Estimated by a model fitted to DFT

ML-HSE06 gives substitutional W on the Hf site paired with W occupying one Hf site at nearest-neighbour distance in m-HfO2 a binding energy of the pair in charge state -1 of 0.29 eV.